# Learned estimates of DFT results for real and hypothetical materials

- cubic BaSnF6 [Fm-3m], for T = 300 K: ML-r2SCAN isotopically pure lattice thermal conductivity 1.7 W/(m·K)
- monoclinic Mg4Cd3Ge8S15 [C2], for T = 300 K: ML-r2SCAN isotopically pure lattice thermal conductivity 2.1 W/(m·K)
- hexagonal Y3BeCrS7 [P63], for T = 300 K: ML-r2SCAN isotopically pure lattice thermal conductivity 2.5 W/(m·K)
- cubic Na3ScO3 [Pm-3m]: ML-r2SCAN r2SCAN-BTE orientationally averaged lattice thermal conductivity at 300 K in the isotopically pure limit 7 W/(m·K)
- cubic K2Te [Fm-3m], for T = 300 K: ML-r2SCAN+rVV10 isotopically pure lattice thermal conductivity 2.8 W/(m·K)
- triclinic Cd4ZnBe3S8 [P1], temperature: 300: ML-r2SCAN+rVV10 r2SCAN-BTE orientationally averaged lattice thermal conductivity at 300 K in the isotopically pure limit 6 W/(m·K)
- rhombohedral CsCaNdTe3Se [R3m], for T = 300 K: ML-r2SCAN+rVV10 isotopically pure lattice thermal conductivity 1.0 W/(m·K)
- trigonal Y6NiGe2S14 [P3], for T = 300 K: ML-r2SCAN isotopically pure lattice thermal conductivity 1.5 W/(m·K)
- tetragonal MgAg2O4 [I41/a]: ML-r2SCAN+rVV10 r2SCAN-BTE orientationally averaged lattice thermal conductivity at 300 K in the isotopically pure limit 6 W/(m·K)
- orthorhombic Dy5Y3O12 [I212121], for T = 300 K: ML-r2SCAN isotopically pure lattice thermal conductivity 11 W/(m·K)
- cubic TmY3Se3S3 [I213]: ML-r2SCAN+rVV10 r2SCAN-BTE orientationally averaged lattice thermal conductivity at 300 K in the isotopically pure limit 2.4 W/(m·K)
- KTlLa4O4Te3 [C2/m], at 300 K: ML-r2SCAN isotopically pure lattice thermal conductivity 1.8 W/(m·K)